Surrogate-model predictions

Formula  Functional  Remark  Ideal work of separation [J m⁻²]
β-Co(111) grown on cubic ScNiSb(110)  ML-predicted r2SCAN+rVV10  this method failed a lab check: work of separation  2.9
P-3m1 TiTe2(0001) on Im-3m Li(110)  ML-predicted r2SCAN+rVV10  -  1.5